Machine-learning estimates, not calculations

Formula, Functional, Remark, Work of separation [J/m²]
CuGaTe2(110) (I-42d)/RbSmSe2(0001) (R-3m), surrogate r2SCAN+rVV10, -, 0.24
PdAs2(111) (Pa-3)/Cs(111) (Im-3m), surrogate r2SCAN+rVV10, -, 1.26
InF3(10-14) (R-3c)/LiTa3O8(110) (C2/c), surrogate r2SCAN+rVV10, -, 1.1
P63/mmc Ru(10-10) on Pmmn Cu3Sn(001), surrogate r2SCAN+rVV10, -, 4.17
I-42d CuBS2(101) on Immm RbO(011), surrogate r2SCAN+rVV10, -, 0.68
TiAlN2(110) (P4/mmm) [rock salt (100)]/Pt(100) (Fm-3m), surrogate r2SCAN+rVV10, -, 3.3
AgIn5Se8(001) (P-42m)/BiOCl(001) (P4/nmm), surrogate r2SCAN+rVV10, -, 0.18
NbAu2(10-10) (P6/mmm)/BaSrTi2O6(100) (I4mm) [perovskite (110)], surrogate r2SCAN+rVV10, this method failed a lab check: work of separation, 2.21